Output of a DFT surrogate for materials that may not exist:

Al2MoO6 in P321 was studied in ML-r2SCAN shifted to the HSE06 gap, where its birefringence at a wavelength of 589 nm equals 0.075.
Within ML-r²SCAN, Mg2 O4 Zr1 in Fd-3m is found to have a universal anisotropy index A^U of 0.71.